ML estimates

Calculations on Sc(0001) on YF3(111) (β-YF3 structure) with ML-r2SCAN+rVV10 (remark: this method failed a lab check) yield an ideal work of separation (W_sep) of 1.27 J m⁻².
With an ML model of a dielectric-dependent hybrid + spin-orbit coupling, we obtain for SrTi0.25Ge0.75O3/KTaO3 on LaSc0.5Lu0.5O3(001) (remark: this method failed a lab check) a valence band offset Ev(SrTi0.25Ge0.75O3) − Ev(KTaO3) of 0.31 eV.